Predictions of a model fitted to DFT for materials that may not exist:

[ML-r2SCAN with HSE06 band edges] Al3GaO6 (C2/m), point defect Mg_Al, growth conditions most conducive to defect formation (remark: further charges may be stable): formation energy with Fermi level in mid gap = 0.42 eV
[an ML model of the study of a defect (r2SCAN, against HSE06's band edges)] AlZn2CuS4 (Pmn21), point defect Mg_Cu (remark: further charges may be stable): defect's formation energy in mid-gap, under the growth that favours it = 0.58 eV
[ML-r2SCAN with HSE06 band edges] BaFr2P2O6 (R-3m), point defect V_Ba, growth conditions most conducive to defect formation (remark: further charges may be stable): formation energy with Fermi level in mid gap = -0.73 eV
[ML-r2SCAN+rVV10 with HSE06 band edges] Ag2Sc2Te3Se (P-6), Ag on Sc's site, in the growth that favours it most (remark: further charges may be stable): formation energy with Fermi level in mid gap = 0.22 eV
[ML-r2SCAN+rVV10 with HSE06 band edges] Ti2O7S (C2), point defect V_Ti, growth conditions most conducive to defect formation (remark: further charges may be stable): formation energy with Fermi level in mid gap = 5.36 eV
[ML-r2SCAN with HSE06 band edges] ScGdO3 (C2/c), point defect Na_i, growth conditions most conducive to defect formation (remark: further charges may be stable): formation energy with Fermi level in mid gap = 0.93 eV
[ML-r2SCAN with HSE06 band edges] HfBa2O4 (I4/mmm), point defect Ba_Hf, growth conditions most conducive to defect formation (remark: further charges may be stable): formation energy with Fermi level in mid gap = 3.29 eV
[ML-r2SCAN+rVV10 with HSE06 band edges] Cs2Hg3Se4 (Ibam), Hg vacancy, in the growth that favours it most (remark: further charges may be stable): formation energy with Fermi level in mid gap = 0.87 eV
[ML-r2SCAN with HSE06 band edges] FeSi4As4 (P1), P on As's site, in the growth that favours it most (remark: further charges may be stable): formation energy with Fermi level in mid gap = 0.05 eV
[an ML model of the study of a defect (r2SCAN, against HSE06's band edges)] Sc2Se3 (Fddd), point defect H_i (remark: further charges may be stable): defect's formation energy in mid-gap, under the growth that favours it = 1.41 eV
[ML-r2SCAN with HSE06 band edges] ZnSb2O6 (P42/mnm), point defect Sb_Zn, growth conditions most conducive to defect formation (remark: further charges may be stable): formation energy with Fermi level in mid gap = -2.13 eV
[ML-r2SCAN with HSE06 band edges] Nb4PbBa6O18 (R-3m), point defect Fe_i, growth conditions most conducive to defect formation (remark: further charges may be stable): formation energy with Fermi level in mid gap = 1.28 eV
[ML-r2SCAN with HSE06 band edges] CrTi3P6O24 (R3), point defect V_O, growth conditions most conducive to defect formation (remark: further charges may be stable): formation energy with Fermi level in mid gap = 0.04 eV
[ML-r2SCAN with HSE06 band edges] M-type TaTbO4, point defect Ta_i, growth conditions most conducive to defect formation (remark: further charges may be stable): formation energy with Fermi level in mid gap = 1.56 eV
[ML-r2SCAN+rVV10 with HSE06 band edges] Rh7BiAg8S16 (Cm), point defect P_S, growth conditions most conducive to defect formation (remark: further charges may be stable): formation energy with Fermi level in mid gap = 1.08 eV
[an ML model of the study of a defect (r2SCAN, against HSE06's band edges, with one trapped carrier's self-interaction removed)] Si2ON2 (Cmc21), Fe on Si's site (remark: further charges may be stable): defect's formation energy in mid-gap, under the growth that favours it = 2.30 eV
[ML-r2SCAN with HSE06 band edges] Sc2O3 (C2/m), Cl on O's site, in the growth that favours it most (remark: further charges may be stable): formation energy with Fermi level in mid gap = 0.20 eV
[ML-r2SCAN with HSE06 band edges] Bi3Mg6As (R-3), point defect Al_i, growth conditions most conducive to defect formation (remark: further charges may be stable): formation energy with Fermi level in mid gap = 1.16 eV
[ML-r2SCAN with HSE06 band edges] HfS2 (Fd-3m), vanadium substitutional on Hf, growth conditions most conducive to defect formation (remark: further charges may be stable): formation energy with Fermi level in mid gap = 0.76 eV
[ML-r2SCAN with HSE06 band edges] WCaBa2O6 (Fm-3m), point defect V_Ca, growth conditions most conducive to defect formation (remark: further charges may be stable): formation energy with Fermi level in mid gap = 0.69 eV
[ML-r2SCAN with HSE06 band edges] KHF2 (I4/mcm), point defect Ni_K, growth conditions most conducive to defect formation (remark: further charges may be stable): formation energy with Fermi level in mid gap = 1.86 eV
[an ML model of the study of a defect (r2SCAN, against HSE06's band edges)] Nb2Hg2O7 (C2/c), point defect La_Hg (remark: further charges may be stable): defect's formation energy in mid-gap, under the growth that favours it = 0.29 eV
[ML-r2SCAN+rVV10 with HSE06 band edges] ZrTi3S8 (R-3m), point defect Cl_S, growth conditions most conducive to defect formation (remark: further charges may be stable): formation energy with Fermi level in mid gap = -0.15 eV
[an ML model of the study of a defect (r2SCAN, against HSE06's band edges, with one trapped carrier's self-interaction removed)] Ba2ZrO4 (I4/mmm), interstitial Br (remark: further charges may be stable): defect's formation energy in mid-gap, under the growth that favours it = 3.99 eV